Values estimated by a neural network

With ML-HSE06 + spin-orbit coupling, we obtain for a Ga0.4375In0.5625As/Al0.1875Ga0.8125As0.5625Sb0.4375 heterostructure (substrate: In0.125Al0.8125Ga0.0625As0.5Sb0.5(001)) (remark: this method failed a lab check) a hole barrier from the first layer into the second of -0.3 eV. With ML-HSE06 + spin-orbit coupling, we obtain for a Hg0.0625Mg0.9375S0.6875Se0.3125/In0.0625Al0.9375P0.5625Sb0.4375 heterostructure (substrate: GaAs(110)) (remark: this method failed a lab check) a hole barrier from the first layer into the second of -2.1 eV. Calculations on AlAs0.6875Sb0.3125/In0.25Al0.75As on GaAs0.8125P0.1875(001) with ML-HSE06 + spin-orbit coupling (remark: this method failed a lab check) yield a hole barrier from the first layer into the second of 0.4 eV. Calculations on an Al0.75In0.25N/Ga0.5Al0.5N heterostructure (substrate: GaN(0001)) with ML-HSE06 + spin-orbit coupling (remark: this method failed a lab check) yield a hole barrier from the first layer into the second of 0.1 eV. With ML-HSE06 + spin-orbit coupling, we obtain for a Cd0.125Zn0.875Se/Ga0.3125In0.6875P heterostructure (substrate: Si(001)) (remark: this method failed a lab check) a hole barrier from the first layer into the second of -0.4 eV. Calculations on Al0.5625Ga0.4375P/GaAs on Al0.625Ga0.375P(001) with ML-HSE06 + spin-orbit coupling (remark: this method failed a lab check) yield a hole barrier from the first layer into the second of -1.0 eV. Calculations on a Ga0.5625In0.4375As/In0.1875Al0.8125As0.4375P0.5625 heterostructure (substrate: GaAs(001)) with ML-HSE06 + spin-orbit coupling (remark: this method failed a lab check) yield a hole barrier from the first layer into the second of 0.8 eV. With ML-HSE06 + spin-orbit coupling, we obtain for In0.3125Ga0.6875As/AlAs0.625P0.375 on Ge(110) (remark: this method failed a lab check) a hole barrier from the first layer into the second of 0.9 eV.